a film of a-P₀.₅Ta₀.₅O₁.₇₁N₀.₁₉ on 4H-SiC was studied in ML-r2SCAN with hybrid band edges (remark: a learned potential made the glass; this method failed a lab check), where its CBM of P₀.₅Ta₀.₅O₁.₇₁N₀.₁₉ relative to 4H-SiC equals 1.22 eV.

a film of a-Sn₀.₉Hf₀.₁O₁.₂₂N₀.₅₂ on MoTe₂ monolayer was studied in ML-r2SCAN with hybrid band edges (remark: a learned potential made the glass; this method failed a lab check), where its CBM of Sn₀.₉Hf₀.₁O₁.₂₂N₀.₅₂ relative to MoTe₂ equals -0.54 eV.

a film of a-B₂Si₂O₇ on WS₂ monolayer was studied in ML-r2SCAN with hybrid band edges (remark: a learned potential made the glass; this method failed a lab check), where its CBM of B₂Si₂O₇ relative to WS₂ equals 3.23 eV.

Within ML-r2SCAN with hybrid band edges, a film of a-Hf₂Y₂O₇ on InGaAs₂ (remark: a learned potential made the glass; this method failed a lab check) is found to have a CBM of Hf₂Y₂O₇ relative to InGaAs₂ of 2.83 eV.

a film of a-Si₀.₈Hf₀.₂O₁.₇₁N₀.₁₉ on Si₃Ge was studied in ML-r2SCAN with hybrid band edges (remark: a learned potential made the glass; this method failed a lab check), where its CBM of Si₀.₈Hf₀.₂O₁.₇₁N₀.₁₉ relative to Si₃Ge equals 2.80 eV.

amorphous As0.8Hf0.2O2.06N0.23 on GaN was studied in ML-r2SCAN with hybrid band edges (remark: a learned potential made the glass; this method failed a lab check), where its CBM of As₀.₈Hf₀.₂O₂.₀₆N₀.₂₃ relative to GaN equals 1.81 eV.

Within ML-r2SCAN with hybrid band edges, a film of a-P₀.₉Sc₀.₁O₂.₄ on GaN (remark: a learned potential made the glass; this method failed a lab check) is found to have a CBM of P₀.₉Sc₀.₁O₂.₄ relative to GaN of 4.89 eV.

Within ML-r2SCAN with hybrid band edges, amorphous N0.8Si0.2O1.6 on 4H-SiC (remark: a learned potential made the glass; this method failed a lab check) is found to have a CBM of N₀.₈Si₀.₂O₁.₆ relative to 4H-SiC of 2.05 eV.

a film of a-Hf₀.₇Be₀.₃O₁.₇ on GaN was studied in ML-r2SCAN with hybrid band edges (remark: a learned potential made the glass; this method failed a lab check), where its CBM of Hf₀.₇Be₀.₃O₁.₇ relative to GaN equals 2.06 eV.

a film of a-Al₀.₇Sc₀.₃O₁.₂₉N₀.₁₄ on Si₃Ge was studied in ML-r2SCAN with hybrid band edges (remark: a learned potential made the glass; this method failed a lab check), where its CBM of Al₀.₇Sc₀.₃O₁.₂₉N₀.₁₄ relative to Si₃Ge equals 1.86 eV.

Within ML-r2SCAN with hybrid band edges, a film of a-Al₀.₆Sn₀.₄O₁.₇ on Si (remark: a learned potential made the glass; this method failed a lab check) is found to have a CBM of Al₀.₆Sn₀.₄O₁.₇ relative to Si of -0.32 eV.

Within ML-r2SCAN with hybrid band edges, a film of a-Al₀.₅Si₀.₅N₁.₁₇ on InP (remark: a learned potential made the glass; this method failed a lab check) is found to have a CBM of Al₀.₅Si₀.₅N₁.₁₇ relative to InP of 2.18 eV.